# Surrogate-model predictions (not simulated directly)

crystal & functional & interfacial energy γ [J/m²] \\
\hline
Ni₅Ga₃/AlN(000-1) Schottky junction & ML-r²SCAN & 2.1 \\
ScB₁₂/CdS(10-10) Schottky junction & ML-r²SCAN & 1.4 \\
WIr₃/Ge(111) Schottky junction & ML-r²SCAN & 1.1 \\
MgRh/ZnO(0001) Schottky junction & ML-r²SCAN & 0.0 \\
HfGe2 on BAs(001) & ML-r²SCAN & 0.6 \\
Ti₅Sn₃/InAlAs₂(110) Schottky junction & ML-r²SCAN & 0.2 \\
TaTe₂/Ge(110) Schottky junction & ML-r²SCAN & 0.8 \\
Be₅Au/BAs(001) Schottky junction & ML-r²SCAN & 1.1 \\